Estimates, from a fitted model

# ML-estimated energy gap [eV]; ML-estimated formation enthalpy [eV/at.]; ML-estimated Young modulus [GPa]
Cs2SnBr2.06Cl3.94 3.82 -1.69 14.2
Tb3Te4S3 0.84 -1.59 71
La2Cr2PbO7 2.44 -2.82 196
La4O4S3 2.79 -3.20 102
Ba4Ga4SiSe12 2.63 -1.43 46.4
Li2NiSn3Se0.4S7.6 1.28 -0.73 62
GdSr2InSe5 2.26 -1.79 58
Cs2Se 3.26 -1.32 15.3
Fe5B3O12 2.29 -2.06 218
GdCsGeS4 3.49 -1.50 35.1
CdTm2Te4 1.16 -1.24 45.0
La7Mn3Cu3SbO22 1.22 -2.75 162
NaS3H2 3.02 -0.45 19.2
MgSi2Ag4Se6 1.98 -0.51 41.1
GdCsO2 4.41 -2.91 101
InMn7GeH3O15 2.06 -1.86 140
Al3Mg4Sm3Ba2Sb10 0.41 -0.80 63
Ce1.9Zr0.1O3 2.57 -3.76 138
Rb2LaBr5 5.19 -2.20 21.0
Cs2AgBiI0.07Br5.93 2.15 -1.26 23.1
Zn2Rb2Te3 2.53 -0.89 30.1
KGeBi3O7 3.11 -1.54 72
Ga1.61Cu0.5Se2.39 1.69 -0.68 71
YB(SbS4)2 2.00 -0.68 36.6